Machine-learning estimates for possibly hypothetical materials:

According to ML-r²SCAN, ZrGa$_{2}$ on top of Si(001), with interfacial Zn has a specific interfacial energy of 0.95 J m-2.